Estimated by a model fitted to DFT

formula & space group & case & method & result \\
\hline
2H-WS2 & - & F substituting for S in the first coordination shell of substitutional Nb on the W site & ML-predicted HSE06 & binding energy for all-neutral constituents 1.61 eV \\
monoclinic ZrO2 & - & nearest-neighbor pair of a H_i interstitial and a chromium atom at an interstitial site & ML-estimated HSE06 & binding energy (attraction positive) for Cr_i(0) + H_i(-1) → Cr_i–H_i(-1) 0.52 eV \\
4H-SiC & P63mc & nearest-neighbor pair of a nitrogen atom at an interstitial site and magnesium substituting for silicon & ML-predicted HSE06 & binding energy (attraction positive) for Mg_Si(-2) + N_i(0) → Mg_Si–N_i(-2) 0.53 eV \\
zinc-blende GaAs & F-43m & complex of F at an As site and an In_Ga substitution & surrogate HSE06 & pair binding energy for a Fermi level at the valence band's top 0.32 eV \\
β-Ga2O3 & - & interstitial Co next to interstitial Ga & ML-estimated HSE06 & binding energy with the Fermi level at mid-gap -1.41 eV \\
bixbyite In2O3 & Ia-3 & Cr interstitial next to a single Si atom replacing In & ML-estimated HSE06 & binding energy with the Fermi level at the host's own trapped hole's level -0.17 eV \\
tetragonal GeO2 & - & complex of C at an O site and a Hf_Ge substitution & ML-HSE06 & complex binding energy, C_O(+1) + Hf_Ge(0) → C_O–Hf_Ge(+1) 0.07 eV \\
sinoite (disilicon dinitride oxide) & - & As on the N site next to the vanadium interstitial & ML-HSE06 & binding energy (neutral pair from neutral constituents, positive means attraction) 0.86 eV \\
Si-I & - & Al-on-Si substitution with a single O atom replacing Si as its nearest neighbour & ML-estimated HSE06 & Fermi-level-dependent binding energy at the valence band's top 2.09 eV \\
anatase TiO2 & - & Al_Ti-Hf_Ti complex & ML-estimated HSE06 & binding energy (Fermi level at the host's own trapped hole's level) 0.12 eV \\
zinc-blende SiGe & F-43m & substitutional Ag on the Ge site and the Re-on-Ge substitution side by side, an ordered alloy & estimated HSE06 & binding energy (positive if they attract) (Fermi level at the conduction band's bottom) 0.75 eV \\
diamond-cubic Ge & Fd-3m & single Ca atom replacing Ge as a nearest neighbour of S occupying one Ge site & ML-estimated HSE06 & pair binding energy for a Fermi level at mid-gap 2.13 eV \\